compound; space group; theory; average speed of sound [km s⁻¹]
Cu2SnGa intermetallic; P21/m; ML-r2SCAN meta-GGA; 2.23